These notes report only estimates from a machine-learned model of what the named methods would give, not calculations or measurements. Some random noise has been added.

The estimated HSE06 data give the binding energy (cost of moving the two defects far apart, all species neutral) for a pair of adjacent defects in SiGe (F-43m) comprising Sr substituting for Si and a single Zn interstitial as 2.8 eV.
The estimated HSE06 result for the neutral-interstitial binding energy of one C atom in an interstitial position held at a monovacancy with three Mg substituted in its first shell in Si is 2.7 eV.
Our estimated HSE06 estimate of the binding energy (energy released when two neutral defects form a neutral pair) for a complex of the In_Ge substitutional defect and Mn on a host lattice site at nearest-neighbour separation in germanium is 0.3 eV.
Estimated HSE06 puts the defect binding energy (pair and separate parts all uncharged, positive means bound) for N at a site normally held by Ge paired with the Cr_Ge substitutional defect at nearest-neighbour distance in germanium at 2.2 eV.
We report the estimated HSE06 neutral-pair binding energy (positive when the pair is more stable than its separate neutral parts) for SiGe, ordered as zinc blende (the real alloy is random) containing the Ta interstitial and Li on the Ge sublattice as nearest neighbours as about 2.81 eV.
The estimated HSE06 data give the pair stabilization energy (energy saved by combining two neutral defects into a neutral complex) for the nearest-neighbour configuration of Pt at a site normally held by Ge and Bi on a host lattice site in Ge (Fd-3m) as 1.01 eV.
The estimated HSE06 data give the binding energy for the nearest-neighbour pair of Fe on the Si sublattice and an extra Nb atom between lattice sites in Si (remark: all defects neutral) as 2.0 eV.
Our estimated HSE06 estimate of the neutral-state binding energy for Zn at an interstitial site in the first coordination shell of a single As atom replacing Ge in germanium is about 0.7 eV.
When P substituting for Ge and a substitutional Mo atom in adjacent positions in the Ge lattice is treated with estimated HSE06, the binding energy (energy released when two neutral defects form a neutral pair) is 1.8 eV.
For a system consisting of an interstitial O atom with an interstitial Ag atom as its nearest neighbour in SiGe, ordered as zinc blende (the real alloy is random) (remark: all defects neutral), the estimated HSE06 defect-pair binding energy is 0.57 eV.
With exchange and correlation described by estimated HSE06, the pairing energy (isolated neutral defects minus neutral pair, positive if bound) for a complex of substitutional Co on the Si site and the S interstitial at nearest-neighbour separation in SiGe is 1.00 eV.
Within the estimated HSE06 approximation, the binding energy (neutral pair relative to its separate neutral parts, positive if bound) for the first-neighbour pair formed by the Li_Ge substitutional defect and the Cd-on-Ge substitution in SiGe takes the value about 1.9 eV.
The estimated HSE06 prediction for the interstitial-to-cluster binding energy of an extra Co atom between lattice sites attached to a cluster of one N substituted next to a vacancy in Si (Fd-3m) (remark: all defects neutral) is 3.3 eV.
For reference, the estimated HSE06 pair binding energy (neutral charge states, negative if unbound) for substitutional P on the Ge site next to Ba substituting for Si in SiGe, ordered as zinc blende (the real alloy is random) is 1.8 eV.
For a system consisting of a vacancy decorated with three C and one N on adjacent substitutional sites in Si (Fd-3m), the estimated HSE06 vacancy-dopant cluster binding energy (amount by which the neutral cluster lies below all its isolated neutral parts) is about 4.01 eV.
For germanium containing one Se atom in place of a host Ge atom and interstitial Ag as nearest neighbours (remark: all defects neutral), we find the estimated HSE06 defect-defect binding energy to be 0.77 eV.
